Surrogate-model predictions

One Si atom in place of a host Hf atom immediately neighbouring one Cd atom in place of a host Hf atom in monoclinic HfO2 was studied in ML-HSE06 (remark: shallow levels aren't counted), where its transition level above valence band (0/-1) equals 1.26 eV.
An extra K atom between lattice sites with Na occupying one Al site as its nearest neighbour in wurtzite AlN in P63mc was studied in ML-HSE06 (remark: shallow levels aren't counted), where its +1/0 thermodynamic level (from VBM) equals 0.78 eV.
Within ML-predicted HSE06, Cd on Ga's site next to Y on Ga's site in wurtzite GaN (remark: shallow levels aren't counted) is found to have a location of ε(+1/0) above the valence band edge of 0.01 eV.
A nearest-neighbor pair of interstitial H and a Cl interstitial in monoclinic ZrO2 was studied in surrogate HSE06 (remark: shallow levels aren't counted), where its ε(+3/+2) referenced to the valence band edge equals 0.32 eV.